Estimated by a model fitted to DFT

Crystal  Theory  Remark  Result
cubic CdTe(111)B/rhombohedral Bi$_2$Te$_3$(0001)  ML-estimated r2SCAN+rVV10  -  work of separation per unit area 0.34 J/m2
monoclinic NbTe$_2$(20$\bar{1}$)/trigonal PtSe$_2$(0001)  ML-estimated r2SCAN+rVV10  -  work of separation per unit area 0.4 J/m2
Pnma NiGe(011) on Fm-3m ScSb(100)  ML-estimated r2SCAN+rVV10  -  work of separation per unit area 1.17 J/m2
orthorhombic Li$_2$PdO$_2$(011)/orthorhombic RuSb$_2$(010)  ML-estimated r2SCAN+rVV10  -  work of separation per unit area 0.46 J/m2
hexagonal Sc$_5$Si$_3$(10$\bar{1}$0)/cubic ZnAl$_2$O$_4$(110)  ML-estimated r2SCAN+rVV10  this method failed a lab check: work of separation  work of separation per unit area 2.48 J/m2
W(111) [Im$\bar{3}$m]/cubic Mo(110)  ML-estimated r2SCAN+rVV10  -  work of separation per unit area 5.12 J/m2
orthorhombic YGe(001)/tetragonal LaCuOS(001)  ML-estimated r2SCAN+rVV10  this method failed a lab check: work of separation  work of separation per unit area 2.22 J/m2
hexagonal NiSb(10$\bar{1}$0)/cubic MgIn$_2$S$_4$(100)  ML-estimated r2SCAN+rVV10  this method failed a lab check: work of separation  work of separation per unit area 0.54 J/m2
Ru(0001) bonded to V-terminated V$_3$Si(111) (A15 type)  ML-estimated r2SCAN+rVV10  this method has passed no lab check, and failed one on pairs that react  interface separation energy 5.18 J/m2
Pm-3m LaZn(100) on Pnma NiSi(001)  ML-estimated r2SCAN+rVV10  -  work of separation per unit area 3.08 J/m2
Ni(001) bonded to TeO$_2$(101) (paratellurite type)  ML-estimated r2SCAN+rVV10  this method failed a lab check: a work of adhesion's change between two substrates  interface separation energy 1.55 J/m2
cubic LaPb$_3$(111)/cubic Mo$_3$Ge(111)  ML-estimated r2SCAN+rVV10  -  work of separation per unit area 2.55 J/m2
cubic NdSe(100)/tetragonal In(110)  ML-estimated r2SCAN+rVV10  -  work of separation per unit area 1.01 J/m2
La(001) on BN(110) (zinc blende structure)  ML-estimated r2SCAN+rVV10  this method failed its lab check  interface separation energy 1.73 J/m2
cubic Cu$_3$Au(110)/hexagonal ScB$_2$(10$\bar{1}$1)  ML-estimated r2SCAN+rVV10  -  work of separation per unit area 3.35 J/m2
cubic SnF$_3$(100)/tetragonal Sr$_2$ZnN$_2$(001)  ML-estimated r2SCAN+rVV10  -  work of separation per unit area 0.77 J/m2
P3121 Se(10-10) on P-3m1 SrMg2As2(0001)  ML-estimated r2SCAN+rVV10  -  work of separation per unit area 0.56 J/m2
Pm-3m KMgF3(100) on F-43m TmNiSb(100)  ML-estimated r2SCAN+rVV10  -  work of separation per unit area 0.74 J/m2
hexagonal VP(10$\bar{1}$0)/hexagonal C(0001)  ML-estimated r2SCAN+rVV10  -  work of separation per unit area 0.36 J/m2
I4/mcm Ta2Si(112) on P6/mmm YCo5(0001)  ML-estimated r2SCAN+rVV10  -  work of separation per unit area 5.52 J/m2
hexagonal CaIn$_2$P$_2$(0001)/rhombohedral NaInSe$_2$(10$\bar{1}$1)  ML-estimated r2SCAN+rVV10  -  work of separation per unit area 1.15 J/m2
orthorhombic SrHfO$_3$(010)/cubic SrTiO$_3$(110)  ML-estimated r2SCAN+rVV10  -  work of separation per unit area 1.61 J/m2
orthorhombic SrRuO$_3$(010)/tetragonal LiOH(001)  ML-estimated r2SCAN+rVV10  this method failed a lab check: work of separation  work of separation per unit area 0.84 J/m2
cubic NiO(100)/hexagonal SrAs(10$\bar{1}$0)  ML-estimated r2SCAN+rVV10  -  work of separation per unit area 0.99 J/m2
cubic HfN(100)/triclinic In$_4$Sn$_3$O$_{12}$(01$\bar{1}$)  ML-estimated r2SCAN+rVV10  this method failed a lab check: work of separation  work of separation per unit area 3.35 J/m2
Ba(110) bonded to MoSi-terminated Mo$_3$Si(001) (A15 type)  ML-estimated r2SCAN+rVV10  this method has passed no lab check, and failed one on pairs that react  interface separation energy 2.03 J/m2
hexagonal Pd$_2$Si(0001)/hexagonal Ti$_3$AlC$_2$(0001)  ML-estimated r2SCAN+rVV10  -  work of separation per unit area 4.15 J/m2
hexagonal TiB$_2$(10$\bar{1}$2)/tetragonal Pt$_2$Si(101)  ML-estimated r2SCAN+rVV10  -  work of separation per unit area 3.5 J/m2
cubic Na(100)/hexagonal AuSn(10$\bar{1}$1)  ML-estimated r2SCAN+rVV10  -  work of separation per unit area 1.51 J/m2
monoclinic ZnSiO$_3$(110)/monoclinic TiS$_3$(001)  ML-estimated r2SCAN+rVV10  -  work of separation per unit area 0.27 J/m2
cubic SrPd$_2$(111)/trigonal GeO$_2$(10$\bar{1}$0)  ML-estimated r2SCAN+rVV10  this method failed a lab check: work of separation  work of separation per unit area 2.73 J/m2
cubic LiGa(110)/cubic TaC(100)  ML-estimated r2SCAN+rVV10  -  work of separation per unit area 1.34 J/m2